Surrogate-model predictions

| Crystal | Theory | Remark | Result |
|---|---|---|---|
| Pmn21 Cu2MgSiS4(010) on Cmcm Al2TiO5(010) | ML-estimated r²SCAN+rVV10 | - | work per unit area to separate the interface into two free surfaces 0.38 J/m2 |
| MoC (10-10) on a Pd3Sn (111) substrate | ML-estimated r²SCAN+rVV10 | - | work per unit area to separate the interface into two free surfaces 3.18 J/m2 |
| PbI2 (0001) [4H polytype] on a K3Bi (0001) substrate | ML-estimated r²SCAN+rVV10 | - | work per unit area to separate the interface into two free surfaces 0.25 J/m2 |
| La (001) on a MoO2 (100) substrate | ML-estimated r²SCAN+rVV10 | this method has passed no lab check, and failed one on pairs that react | reversible work per unit area to separate the interface into two free surfaces 2.86 J/m2 |
| CoGa (111) on a TiSi2 (001) [Fddd] substrate | ML-estimated r²SCAN+rVV10 | - | work per unit area to separate the interface into two free surfaces 4.2 J/m2 |
| ScS (100) on a Nb3Pt (111) substrate | ML-estimated r²SCAN+rVV10 | - | work per unit area to separate the interface into two free surfaces 2.32 J/m2 |
| Zr9S2 (001) on a PdCoO2 (01-15) substrate | ML-estimated r²SCAN+rVV10 | - | work per unit area to separate the interface into two free surfaces 4.87 J/m2 |
| Ag2GeS3 (010) on a SrGa2Te4 (010) substrate | ML-estimated r²SCAN+rVV10 | - | work per unit area to separate the interface into two free surfaces 0.57 J/m2 |
| Na (110) on a Ti-terminated Ti2AlN (0001) substrate | ML-estimated r²SCAN+rVV10 | this method has passed no lab check, and failed one on pairs that react | reversible work per unit area to separate the interface into two free surfaces 1.57 J/m2 |
| Pt (100) on an YbIn (110) substrate | ML-estimated r²SCAN+rVV10 | - | work per unit area to separate the interface into two free surfaces 4.35 J/m2 |
| AlInP2 (112) [zincblende (110)] on a KSmS2 (10-14) substrate | ML-estimated r²SCAN+rVV10 | - | work per unit area to separate the interface into two free surfaces 0.65 J/m2 |
| Ni3C (10-14) on a SrHg (100) substrate | ML-estimated r²SCAN+rVV10 | - | work per unit area to separate the interface into two free surfaces 2.79 J/m2 |
| Cu2GeTe3 (010) on a Ti3AlC (100) substrate | ML-estimated r²SCAN+rVV10 | - | work per unit area to separate the interface into two free surfaces 2.14 J/m2 |
| CoSn (0001) on a TiSe2 (0001) substrate | ML-estimated r²SCAN+rVV10 | - | work per unit area to separate the interface into two free surfaces 1.33 J/m2 |
| I4/mmm TiGa3(101) on P21/c ZrO2(11-1) | ML-estimated r²SCAN+rVV10 | this method failed a lab check: work of separation | work per unit area to separate the interface into two free surfaces 1.1 J/m2 |
| ScN (100) on a MgH2 (100) substrate | ML-estimated r²SCAN+rVV10 | - | work per unit area to separate the interface into two free surfaces 0.8 J/m2 |
| body-centered cubic W (100) on an YB2 (11-20) substrate | ML-estimated r²SCAN+rVV10 | - | work per unit area to separate the interface into two free surfaces 4.31 J/m2 |
| LiC (011) on a Ba2HfS4 (001) substrate | ML-estimated r²SCAN+rVV10 | - | work per unit area to separate the interface into two free surfaces 0.48 J/m2 |
| SrMg (100) on a BaSnO3 (100) substrate | ML-estimated r²SCAN+rVV10 | this method failed a lab check: work of separation | work per unit area to separate the interface into two free surfaces 3.31 J/m2 |
| YGe (001) on a NbGa3 (001) substrate | ML-estimated r²SCAN+rVV10 | - | work per unit area to separate the interface into two free surfaces 2.13 J/m2 |
| Li (110) on a MgO (110) substrate | ML-estimated r²SCAN+rVV10 | this method failed a lab check: a work of adhesion's change between two substrates | reversible work per unit area to separate the interface into two free surfaces 1.91 J/m2 |
| Bi2TeO6 (010) on an InPO4 (011) substrate | ML-estimated r²SCAN+rVV10 | - | work per unit area to separate the interface into two free surfaces 1.22 J/m2 |
| Co2AlSi2 (11-20) on a CoSi (100) substrate | ML-estimated r²SCAN+rVV10 | - | work per unit area to separate the interface into two free surfaces 3.2 J/m2 |
| TaO2 (100) on a LaOF (001) substrate | ML-estimated r²SCAN+rVV10 | this method failed a lab check: work of separation | work per unit area to separate the interface into two free surfaces 1.86 J/m2 |
| P63/mmc NbSe2(0001) on P6/mmm ThNi2(10-11) | ML-estimated r²SCAN+rVV10 | - | work per unit area to separate the interface into two free surfaces 1.9 J/m2 |
| AuSn (10-10) on a SrMg2As2 (0001) substrate | ML-estimated r²SCAN+rVV10 | this method failed a lab check: work of separation | work per unit area to separate the interface into two free surfaces 0.87 J/m2 |
| Li2Se (111) on an AlSb (111)B substrate | ML-estimated r²SCAN+rVV10 | - | work per unit area to separate the interface into two free surfaces 0.63 J/m2 |
| P31c Si3N4(10-10) on Fd-3m La2Hf2O7(110) | ML-estimated r²SCAN+rVV10 | - | work per unit area to separate the interface into two free surfaces 2.12 J/m2 |
| Fm-3m GdSb(100) on Pnma Nb2C(100) | ML-estimated r²SCAN+rVV10 | - | work per unit area to separate the interface into two free surfaces 2.9 J/m2 |
| Ni (111) on a LaZn5 (0001) substrate | ML-estimated r²SCAN+rVV10 | - | work per unit area to separate the interface into two free surfaces 3.45 J/m2 |
| TiRu (110) on a VB2 (10-12) substrate | ML-estimated r²SCAN+rVV10 | - | work per unit area to separate the interface into two free surfaces 4.48 J/m2 |
| CoSi (110) on a TmTl (110) substrate | ML-estimated r²SCAN+rVV10 | - | work per unit area to separate the interface into two free surfaces 2.58 J/m2 |